Task: estimate the ML-r²SCAN result for BaZr42AgGe23 [Amm2].
Answer: E_coh per atom 5.67 eV/atom

Q: What does ML-r²SCAN give for NiPtIn4 [P4/mmm]?
A: The E_coh per atom is 3.69 eV/atom.